Approximate values from a learned model for known or invented materials:

formula & theory & remark & predicted band gap energy by the Tauc method [eV] \\
\hline
a-Ta2O5-GeO2-ZnO (36.1 mol% Ta2O5 and 10.9 mol% ZnO, balance GeO2) & ML-r2SCAN with HSE06's shift & a learned potential made the glass; this method failed a lab check & 4.92 \\
amorphous Na2O-doped HfO2 (9.3 mol% Na2O) & ML-r2SCAN with HSE06's shift & a learned potential made the glass; this method failed a lab check & 5.53 \\
amorphous Si90Ta10 oxide & ML-r2SCAN with HSE06's shift & a learned potential made the glass; this method failed a lab check & 5.99 \\
a-SiO2-TeO2-TiO2-Al2O3 (43.7 mol% TeO2, 11.2 mol% TiO2 and 1.5 mol% Al2O3, balance SiO2) & ML-r2SCAN with HSE06's shift & a learned potential made the glass; this method failed a lab check & 3.84 \\
a-Ta2O5-Nb2O5-La2O3 (27 mol% Nb2O5 and 21 mol% La2O3, balance Ta2O5) & ML-r2SCAN with HSE06's shift & a learned potential made the glass; this method failed a lab check & 4.52 \\
a-SiO2-K2O-GeO2 (22.3 mol% GeO2 and 11.7 mol% K2O, balance SiO2) & ML-r2SCAN with HSE06's shift & a learned potential made the glass; this method failed a lab check & 5.55 \\
amorphous Ta46La31Ti23 oxide & ML-r2SCAN with HSE06's shift & a learned potential made the glass; this method failed a lab check & 4.54 \\
amorphous P2O5/B2O3-doped SiO2 (13.3 mol% P2O5 and 7.2 mol% B2O3) & ML-r2SCAN with HSE06's shift & a learned potential made the glass; this method failed a lab check & 7.86 \\
a-Ta0.93Nb0.07O1.38N0.74 & ML-r2SCAN with HSE06's shift & a learned potential made the glass; this method failed a lab check & 3.34 \\
a-Hf0.49Al0.29Zr0.22O0.74N0.74 & ML-r2SCAN with HSE06's shift & a learned potential made the glass; this method failed a lab check & 3.33 \\
amorphous Al43Si31B15Zr11 oxide & ML-r2SCAN with HSE06's shift & a learned potential made the glass; this method failed a lab check & 5.79 \\
amorphous Si69Al31 oxynitride with 58% N & ML-r2SCAN with HSE06's shift & a learned potential made the glass; this method failed a lab check & 5.02 \\
amorphous Ga77Si23 alloy & ML-r2SCAN with HSE06's shift & a learned potential made the glass; this method failed a lab check & 1.17 \\
amorphous La60Ti25Si15 oxide & ML-r2SCAN with HSE06's shift & a learned potential made the glass; this method failed a lab check & 4.73 \\
amorphous Ga34Sb17Te49 & ML-r2SCAN with HSE06's shift & a learned potential made the glass; this method failed a lab check & 0.79 \\
a-ZrO2-GeO2-La2O3-HfO2 (13.8 mol% GeO2, 6.3 mol% HfO2 and 5.8 mol% La2O3, balance ZrO2) & ML-r2SCAN with HSE06's shift & a learned potential made the glass; this method failed a lab check & 5.19 \\